Surrogate-model predictions

Q: What does ML-estimated r2SCAN+rVV10 give for monoclinic Ir4Si5(001) on enargite Cu3AsS4(010) (remark: this method failed a lab check: work of separation)?
A: The interfacial work of separation is 2.1 J/m^2.

Q: What does ML-estimated r2SCAN+rVV10 give for tetragonal TiGa3(001) on cubic HfC(100)?
A: The interfacial work of separation is 2.2 J/m^2.

Q: What does ML-estimated r2SCAN+rVV10 give for P63mc PbI2(0001) on P63mc CdS(0001)A?
A: The interfacial work of separation is 0.76 J/m^2.

Task: estimate the ML-estimated r2SCAN+rVV10 result for mullite-type Bi2Al4O9(010) on rhombohedral CaPtF6(01-12).
Answer: interfacial work of separation 0.23 J/m^2

Q: What does ML-estimated r2SCAN+rVV10 give for cubic V3Ge(110) on cubic BeS(110) (remark: this method failed a lab check: work of separation)?
A: The interfacial work of separation is 2.49 J/m^2.

Q: What does ML-estimated r2SCAN+rVV10 give for orthorhombic Ge2ON2(110) on ferroelectric orthorhombic HfO2(110)?
A: The interfacial work of separation is 2.22 J/m^2.

Task: estimate the ML-estimated r2SCAN+rVV10 result for Fm-3m Cu(110) on P42/mmc PtS(101) (remark: this method failed a lab check: work of separation).
Answer: interfacial work of separation 2.11 J/m^2

Task: estimate the ML-estimated r2SCAN+rVV10 result for cubic Si(110) on rhombohedral LiCoO2(10-14).
Answer: interfacial work of separation 1.68 J/m^2

Task: estimate the ML-estimated r2SCAN+rVV10 result for fcc Cu(110) on hcp Os(10-10).
Answer: interfacial work of separation 3.96 J/m^2

Task: estimate the ML-estimated r2SCAN+rVV10 result for MAX-phase Ti2AlN(0001) on hexagonal FeSn(20-21).
Answer: interfacial work of separation 3.68 J/m^2

Task: estimate the ML-estimated r2SCAN+rVV10 result for L12 Ni3Si(110) on tetragonal Hf2Ge(112).
Answer: interfacial work of separation 4.4 J/m^2

Task: estimate the ML-estimated r2SCAN+rVV10 result for rhombohedral NaYS2(0001) on cubic Si(111).
Answer: interfacial work of separation 0.54 J/m^2

Q: What does ML-estimated r2SCAN+rVV10 give for R-3m B6O(0001) on P63/mmc LiO(0001)?
A: The interfacial work of separation is 0.7 J/m^2.

Task: estimate the ML-estimated r2SCAN+rVV10 result for rutile IrO2(101) on rhombohedral MgB9N(10-11) (remark: this method failed a lab check: work of separation).
Answer: interfacial work of separation 3.37 J/m^2

Task: estimate the ML-estimated r2SCAN+rVV10 result for hexagonal Ti(0001) on cubic V3Si(111).
Answer: interfacial work of separation 4.39 J/m^2

Q: What does ML-estimated r2SCAN+rVV10 give for cubic ZrRh3(111) on bcc Nb(111)?
A: The interfacial work of separation is 4.57 J/m^2.

Task: estimate the ML-estimated r2SCAN+rVV10 result for orthorhombic PdSi(011) on rhombohedral GeTe(11-20) (remark: this method failed a lab check: work of separation).
Answer: interfacial work of separation 1.15 J/m^2

Task: estimate the ML-estimated r2SCAN+rVV10 result for β′-NbRu(110) on orthorhombic Pd7Se4(100).
Answer: interfacial work of separation 3.4 J/m^2

Q: What does ML-estimated r2SCAN+rVV10 give for rhombohedral Sb(01-15) on hexagonal Ti(0001)?
A: The interfacial work of separation is 2.61 J/m^2.

Q: What does ML-estimated r2SCAN+rVV10 give for cubic Nb3Sn(100) on cubic YN(100) (remark: this method failed a lab check: work of separation)?
A: The interfacial work of separation is 2.12 J/m^2.

Q: What does ML-estimated r2SCAN+rVV10 give for hexagonal Ni3N(0001) on cubic KTaO3(110) (remark: this method failed a lab check: work of separation)?
A: The interfacial work of separation is 1.38 J/m^2.

Task: estimate the ML-estimated r2SCAN+rVV10 result for a CuZn(110) coating on HfSiO4(100) (remark: this method failed a lab check: a work of adhesion's change between two substrates).
Answer: interfacial work of separation 0.82 J/m^2

Q: What does ML-estimated r2SCAN+rVV10 give for trigonal Co2AlSi2(11-20) on hexagonal Sc5Si3(10-10)?
A: The interfacial work of separation is 3.41 J/m^2.

Q: What does ML-estimated r2SCAN+rVV10 give for rhombohedral Ti2O3(0001) on cubic VH2(111)?
A: The interfacial work of separation is 2.11 J/m^2.

Q: What does ML-estimated r2SCAN+rVV10 give for cubic YZn(110) on AlB2-type YSi2(11-20)?
A: The interfacial work of separation is 2.01 J/m^2.

Task: estimate the ML-estimated r2SCAN+rVV10 result for α2-Ti3Al(10-10) on cubic ThN(100).
Answer: interfacial work of separation 2.57 J/m^2

Task: estimate the ML-estimated r2SCAN+rVV10 result for cubic LuMg(111) on trigonal CaMg2Sb2(0001) (remark: this method failed a lab check: work of separation).
Answer: interfacial work of separation 1.64 J/m^2

Q: What does ML-estimated r2SCAN+rVV10 give for hexagonal Nb3Se4(10-10) on cubic CdS(110) (remark: this method failed a lab check: work of separation)?
A: The interfacial work of separation is 0.89 J/m^2.

Task: estimate the ML-estimated r2SCAN+rVV10 result for CsCl-type YbIn(110) on cubic YIr2(110).
Answer: interfacial work of separation 3.02 J/m^2

Q: What does ML-estimated r2SCAN+rVV10 give for β′-TaRu(111) on orthorhombic Nb2B3(010)?
A: The interfacial work of separation is 4.36 J/m^2.

Task: estimate the ML-estimated r2SCAN+rVV10 result for Pm-3m YPt3(100) on I-42d CaGeN2(100) (remark: this method failed a lab check: work of separation).
Answer: interfacial work of separation 2.74 J/m^2

Task: estimate the ML-estimated r2SCAN+rVV10 result for TiSi2(111) (Fddd) on orthorhombic Cu2SnTe3(010).
Answer: interfacial work of separation 0.93 J/m^2